At the ML-r²SCAN with HSE06's shift level, a-Al2O3–HfO2–SiO2 (27.4 mol% Al2O3, 39.5 mol% HfO2, 33.1 mol% SiO2) (remark: a learned potential made the glass; this method failed a lab check) shows an estimated Tauc gap energy ET of 5.99 eV.
According to ML-r²SCAN with HSE06's shift, a-Si0.94Ba0.06O0.91N0.69 (remark: a learned potential made the glass; this method failed a lab check) has an estimated Tauc gap energy ET of 5.12 eV.
At the ML-r²SCAN with HSE06's shift level, a-Ge24P25Se51 (at.%) (remark: a learned potential made the glass; this method failed a lab check) shows an estimated Tauc gap energy ET of 1.37 eV.
According to ML-r²SCAN with HSE06's shift, a-Hf0.71Al0.29O1.47N0.26 (remark: a learned potential made the glass; this method failed a lab check) has an estimated Tauc gap energy ET of 4.30 eV.
According to ML-r²SCAN with HSE06's shift, amorphous As15Te53Si32 (remark: a learned potential made the glass; this method failed a lab check) has an estimated Tauc gap energy ET of 1.06 eV.
At the ML-r²SCAN with HSE06's shift level, Hf-La-Si-Al-O-N glass (cation ratio Hf:La:Si:Al = 55:29:14:2, N/(N+O) = 0.5) (remark: a learned potential made the glass; this method failed a lab check) shows an estimated Tauc gap energy ET of 3.40 eV.
At the ML-r²SCAN with HSE06's shift level, a-W16Si25Se59 (at.%) (remark: a learned potential made the glass; this method failed a lab check) shows an estimated Tauc gap energy ET of 2.06 eV.
According to ML-r²SCAN with HSE06's shift, amorphous Y82Nb15Bi3 oxide (remark: a learned potential made the glass; this method failed a lab check) has an estimated Tauc gap energy ET of 4.39 eV.
According to ML-r²SCAN with HSE06's shift, a-MgO–B2O3–SiO2 (48.2 mol% MgO, 17.6 mol% B2O3, 34.1 mol% SiO2) (remark: a learned potential made the glass; this method failed a lab check) has an estimated Tauc gap energy ET of 6.34 eV.
At the ML-r²SCAN with HSE06's shift level, a-Al2O3–SiO2–Li2O (47.5 mol% Al2O3, 36.1 mol% SiO2, 16.4 mol% Li2O) (remark: a learned potential made the glass; this method failed a lab check) shows an estimated Tauc gap energy ET of 5.95 eV.
At the ML-r²SCAN with HSE06's shift level, a-HfO2–GeO2 (67 mol% HfO2, 33 mol% GeO2) (remark: a learned potential made the glass; this method failed a lab check) shows an estimated Tauc gap energy ET of 5.23 eV.
According to ML-r²SCAN with HSE06's shift, a-Si0.65Y0.35O0.73N0.73 (remark: a learned potential made the glass; this method failed a lab check) has an estimated Tauc gap energy ET of 4.49 eV.